formula  space group  theory  αs (opaque sample) [%]
monoclinic As4Ca3Cu2Zn2  C2/m, no. 12  ML-r2SCAN  62
hexagonal Al12La2Ni7  P-6, no. 174  ML-r2SCAN  42
tetragonal Ag6Si2Sr  P4/mmm, no. 123  ML-r2SCAN  36
tetragonal BiY3Zn12  P4/mmm, no. 123  ML-r2SCAN  31
tetragonal GeRu2V  P4/mmm, no. 123  ML-r2SCAN  44
tetragonal Al2Ca5Sb  I4/mcm, no. 140  ML-r2SCAN  52
La2Rh4ZnP3  P-4m2  ML-r2SCAN  48
Sc2SnAl9  P4/mmm  ML-r2SCAN  25
hexagonal Ca3Ni2Pd6Ti9Zn28  P63/mmc, no. 194  ML-r2SCAN  38
cubic Mn5S8V  F-43m, no. 216  ML-r2SCAN  66
Sr4Zn12Ni2AsP  Amm2  ML-r2SCAN  41
CaMgIrSn  Cmc21  ML-r2SCAN  44
orthorhombic NbRh5Sn2  Pbam, no. 55  ML-r2SCAN  41
rhombohedral AlIr2Mg4Te  R-3, no. 148  ML-r2SCAN  52
rhombohedral Ag3Pt5  R-3m, no. 166  ML-r2SCAN  26
Ba2Pd6GaGe  R-3m  ML-r2SCAN  47
hexagonal Ge2SSeY4  P-6m2, no. 187  ML-r2SCAN  61
tetragonal Ge5MgNi  P4/mmm, no. 123  ML-r2SCAN  27
rhombohedral Al2Ru4V2Zr5  R-3, no. 148  ML-r2SCAN  41
cubic CoGe3Ti7Zr  Pm-3n, no. 223  ML-r2SCAN  42
tetragonal LaPd2SbSn2  P4/mmm, no. 123  ML-r2SCAN  41
orthorhombic Ge4InMg3PdPt3Y4  Pmm2, no. 25  ML-r2SCAN  48
hexagonal Ca3YZn2  P6/mmm, no. 191  ML-r2SCAN  36
monoclinic Bi2CeTe  P21/m, no. 11  ML-r2SCAN+rVV10  47
monoclinic Ga4OSn  C2/c, no. 15  ML-r2SCAN  26
rhombohedral B2Ca3Cu7  R-3m, no. 166  ML-r2SCAN  34
monoclinic AgLa4Mg14Ni3  C2/m, no. 12  ML-r2SCAN  33
monoclinic Ca4InPd  C2/c, no. 15  ML-r2SCAN  35
tetragonal CaGaInSc  P4mm, no. 99  ML-r2SCAN  41
Ti3TaIr12  P4/mmm  ML-r2SCAN  39
PdCu5Sb3  Pmmn  ML-r2SCAN  31
tetragonal NbRuTaV  P4mm, no. 99  ML-r2SCAN  37